Q: What does ML-r2SCAN+rVV10 give for the (112) surface of Ag2PdBr4 in P4/mmm?
A: The surface energy γ is 0.3 J m⁻².

Q: What does ML-PBEsol give for hexagonal Hf₃Ti₃CoTe₂ in No. 189?
A: The enthalpy of formation is -0.5 eV per atom.

Task: estimate the ML-HSE06 result for BaAuGaSe3 in Fdd2.
Answer: estimated band gap 2.4 eV

Q: What does ML-r2SCAN+rVV10 with HSE06 band edges give for a vacant Ca site (VCa) in monoclinic CaTeS₂ in No. 6 (under the most favorable growth conditions for the defect) (remark: further charges may be stable)?
A: The formation energy ΔEf with the Fermi level at the center of the bandgap is 0.5 eV.